Machine-learning estimates, not calculations

1. 4H-silicon carbide, vanadium atom occupying a silicon lattice site neighboring the iron interstitial: ML-HSE complex binding energy (Fermi energy at the conduction band edge, positive if bound) 0.79 eV
2. w-AlN, Cl on N's site next to Zr on Al's site: ML-predicted HSE06 binding energy of the pair in charge state 0 1.35 eV
3. Cu2O [Pn-3m], Co on interstitial sites carrying total charge 0, cuprite: surrogate r2SCAN migration barrier 0.45 eV
4. diamond, 0 state of Re_C with a neighbouring V_C: estimated r2SCAN migration energy 8.25 eV